Estimates for ideal, clean interfaces

Task: estimate the ML-estimated r2SCAN+rVV10 result for antiperovskite Ti3InN(110)/trigonal Zr5Te6(11-20).
Answer: work of separation 2.86 J/m^2